Machine-learning estimates for real and hypothetical materials (not calculations).

Task: estimate the ML-r2SCAN with HSE06 band edges result for the CaAl₂/zinc oxide (0001) contact (remark: this method failed a lab check).
Answer: electron barrier -0.50 eV

Task: estimate the ML-r2SCAN with HSE06 band edges result for the YRh₂/silicon (111) contact (remark: this method failed a lab check).
Answer: electron barrier 0.53 eV

Q: What does ML-r2SCAN with HSE06 band edges give for the vanadium disilicide/N-terminated diamond (001) contact (remark: this method failed a lab check)?
A: The electron barrier is 3.12 eV.

Q: What does ML-r2SCAN with HSE06 band edges give for the scandium trialuminide/gallium arsenide (001) contact (remark: this method failed a lab check)?
A: The electron barrier is 0.39 eV.